A fitted model's guesses (not calculations):

With ML-r2SCAN+U, we obtain for BaNi$_2$Sn$_2$O$_7$ (#139) a predicted band-gap energy of 2.11 eV.

Calculations on amorphous B53Te31Fe16 oxide with ML-DFT (r2SCAN) (remark: a learned potential made the glass) yield a dielectric constant κ (static) of 9.8.

With ML-DFT (r2SCAN), we obtain for Ca$_9$ScBe$_3$P$_9$ (#8) a predicted band-gap energy of 0.96 eV.

Calculations on Ti$_2$Bi$_2$N (#166) with ML-r2SCAN, quasi-harmonic to first order yield a mean linear thermal expansion coefficient at 300 K from r2SCAN of 13.3 ppm/K.

Calculations on YMg2Al4 (I41/a) with ML-DFT (r2SCAN) yield a predicted band-gap energy of 0.00 eV.

With ML-DFT (r2SCAN), we obtain for Sr$_2$Ca$_6$Cr$_3$Mo$_{15}$Rh (#166) a predicted band-gap energy of 0.00 eV.

With ML-DFT (r2SCAN), we obtain for K$_2$Sb$_2$As$_2$O$_{11}$ (#147) a predicted band-gap energy of 3.63 eV.

Calculations on the antimonene monolayer/Pb (100) interface with ML-r2SCAN+rVV10 with HSE06 band edges (remark: this method failed a lab check) yield a Φ$_{Bn}$ of 0.68 eV.

With ML-DFT (r2SCAN), we obtain for Ca$_{24}$ZrSn$_3$S$_{32}$(100) surface (#14) an IP of 5.18 eV.

With ML-DFT (r2SCAN), we obtain for K$_7$InMo$_2$N$_6$O$_{23}$ (#164) an average electron effective mass of 11.1 mₑ.

Calculations on LaRh$_2$Ga(131) surface (#12) with ML-DFT (r2SCAN) yield a work function of 3.60 eV.

With ML-DFT (r2SCAN), we obtain for the YPd$_3$/F-terminated diamond (001) contact an energy per unit interface area of -2.74 J m-2.

With ML-r2SCAN with HSE06's shift, we obtain for melt-quenched amorphous InMgTe (atomic ratio In:Mg:Te = 34:20:46) (remark: a learned potential made the glass; this method failed a lab check) a predicted optical band gap E$_g$ from the Tauc plot of 1.17 eV.

Calculations on Zr2Pt3Al (R-3m) with ML-DFT (r2SCAN) yield a K$_0$ of 199 GPa.

Calculations on CaMg$_2$Ga(103) surface (#129) with ML-DFT (r2SCAN) yield a surface energy γ of 0.77 J m-2.

With ML-DFT (r2SCAN), we obtain for the Ag/AlN (10$\bar{1}$0) contact an energy per unit interface area of 2.34 J m-2.

With ML-r2SCAN, quasi-harmonic to first order, we obtain for La$_4$Mg$_3$Sn$_4$Pd (#1) a mean linear thermal expansion coefficient at 300 K from r2SCAN of 12.4 ppm/K.

With ML-DFT (r2SCAN), we obtain for La$_3$V$_3$Os$_4$Ru$_6$Se$_2$N$_2$ (#160) a predicted band-gap energy of 0.00 eV.

Calculations on GaFe$_4$AgB (#221) with ML-r2SCAN, quasi-harmonic to first order yield a mean linear thermal expansion coefficient at 300 K from r2SCAN of 13.0 ppm/K.

With ML-DFT (r2SCAN), we obtain for AgPtSeS$_2$ (#36) a K$_0$ of 80 GPa.

With ML-DFT (r2SCAN), we obtain for YbY4AgZnBi (Ima2) a G of 29.6 GPa.

With ML-r2SCAN, from the Fermi surface, we obtain for Y$_2$Zr$_3$ (#139) an average plasma frequency of 3.23 eV.

Calculations on the Hg$_{0.125}$Zn$_{0.875}$S$_{0.5}$Te$_{0.5}$/Zn$_{0.75}$Cd$_{0.25}$Se$_{0.9375}$Te$_{0.0625}$ interface, strained to ZnSe (001) with ML-HSE06 with spin–orbit coupling (remark: this method failed a lab check) yield a valence band offset of Hg$_{0.125}$Zn$_{0.875}$S$_{0.5}$Te$_{0.5}$ with respect to Zn$_{0.75}$Cd$_{0.25}$Se$_{0.9375}$Te$_{0.0625}$ of 0.40 eV.

Calculations on the ScAg$_4$/AlSb (001) contact with ML-DFT (r2SCAN) yield an energy per unit interface area of 0.40 J m-2.

Calculations on P6/mmm SrPd5(11-21) on F-43m AlSb(110) with ML-r2SCAN+rVV10 with HSE06 band edges (remark: this method failed a lab check) yield a Φ$_{Bn}$ of 0.98 eV.

Calculations on the RhAs/Si (111) contact with ML-r2SCAN with HSE06 band edges (remark: this method failed a lab check) yield a Φ$_{Bn}$ of 0.58 eV.

Calculations on Bi$_6$GeSe$_{10}$ (#166) with ML-r2SCAN+rVV10 yield a K$_0$ of 36.3 GPa.

With ML-r2SCAN+rVV10, we obtain for melt-quenched amorphous LaAsTe (atomic ratio La:As:Te = 12:7:81) (remark: a learned potential made the glass) a density (d) of 5.69 g/cm^3.

Calculations on Bi$_6$Sb$_3$I$_2$O$_{12}$F$_4$ (#136) with ML-r2SCAN+rVV10 yield an E$_{form}$ of -1.52 eV per atom.

Calculations on Zr5Si3 on GaN(000-1) with ML-r2SCAN with HSE06 band edges (remark: this method failed a lab check) yield a Φ$_{Bn}$ of 0.75 eV.

Calculations on a F-for-S substitution in tetragonal Ag₂ZnGeS₄ (I4̄, No. 82) (optimal growth conditions for forming the defect) with ML-r2SCAN with HSE06 band edges (remark: further charges may be stable) yield a ΔH$_f$ (E$_F$ = E$_{VBM}$ + E$_g$/2) of 1.15 eV.

With an ML model of a dielectric-dependent hybrid with spin–orbit coupling, we obtain for the LaAl$_{0.25}$Lu$_{0.75}$O$_3$/SrHf$_{0.25}$Sn$_{0.75}$O$_3$ interface, strained to Ba$_{0.5}$Pb$_{0.5}$Hf$_{0.25}$Sn$_{0.75}$O$_3$ (001) (remark: this method failed a lab check) a conduction band offset of SrHf$_{0.25}$Sn$_{0.75}$O$_3$ with respect to LaAl$_{0.25}$Lu$_{0.75}$O$_3$ of -2.26 eV.